A fitted model's guesses for possibly hypothetical materials (not simulated directly).

ML-DFT-r2SCAN run on YGa5Al (P4/mmm, tetragonal), (111) facet finished: E_vac − EF = 4.06 eV
ML-DFT-PBEsol run on Pt3CuAg2 (R-3m, rhombohedral), (11-20) facet finished: E_vac − EF = 5.04 eV